Surrogate-model predictions

{"formula": "Sr(111)–SrF2(110) interface", "xc": "ML-estimated r²SCAN+rVV10", "remark": "this method failed a lab check: a work of adhesion's change between two substrates", "work of separation [J/m²]": 0.52}
{"formula": "hexagonal HfB2(11-20) grown on cubic SrO(100)", "xc": "ML-estimated r²SCAN+rVV10", "remark": "this method failed a lab check: work of separation", "work of separation [J/m²]": 1.94}